Output of a DFT surrogate for possibly hypothetical materials.

[ML-DD-RSH-CAM] ordered BeSn0.5Si0.5As2 in I-4, substitutional Ni impurity at the Be site (Ni_Be) (remark: further charges may be stable): transition level above valence band (0/-1) = 0.95 eV